ML-r²SCAN+rVV10 predicts that AgPt2AuF8 (P-1) has a density of states effective mass of holes of 6.9 m₀.

ML-r²SCAN gives Cd2Ba2As2O (No. 12) a density of states effective mass of holes of 1.15 m₀.

ML-r²SCAN+U predicts that BaMnP2O8 (No. 2) has a density of states effective mass of holes of 5.5 m₀.

ML-r²SCAN+rVV10 predicts that C6H12ClCuNO5 (No. 9) has a density of states effective mass of holes of 11.6 m₀.

ML-r²SCAN+rVV10 gives Sn4Ba2Po3S4 (No. 122) a density of states effective mass of holes of 1.33 m₀.

ML-r²SCAN gives CsK2Li4B7O14 (P-1) a density of states effective mass of holes of 12.3 m₀.

ML-r²SCAN+rVV10 gives Au2O2F6 (No. 146) a density of states effective mass of holes of 8.4 m₀.

ML-r²SCAN+rVV10 predicts that CuFBr (No. 2) has a density of states effective mass of holes of 5.3 m₀.